ML-r2SCAN+rVV10 with HSE06 band edges predicts that Ba on Rb's site in Rb2PtCl6 (Fm-3m) (in the growth that favours it most) (remark: further charges may be stable) has an E_form (EF at midgap) of -0.12 eV. ML-r2SCAN with HSE06's shift predicts that amorphous 51.6In2O3·23.8ZnO·17.5WO3·7.1Ga2O3 (remark: a learned potential made the glass; this method failed a lab check) has a predicted optical gap E_opt from Tauc extrapolation of 2.86 eV.